ML-r2SCAN gives Sr4Y4Bi3N3 (space group P4mm) a compression modulus of 58 GPa.